Estimates, from a fitted model

Columns: ML-estimated Young's modulus [GPa]; ML-estimated room-temperature thermal conductivity [W/m·K]; ML-estimated volume modulus [gigapascals]; ML-estimated melting point [kelvins]
Co4.82W8.18 = 336 18.3 315 2200
SrSi1.99N0.01 = 81 8.3 55 1400
Nb0.86V0.14C = 487 31.1 301 3300
ZrPd2Al0.95In0.05 = 72 9.6 144 1700
AlH2 = 38.3 13.2 22.4 530
VDy3O7 = 180 1.39 141 2000
SrCoGe2 = 104 13.2 73 1300
Bi0.96CuOPb0.04Ti = 78 5.8 83 1200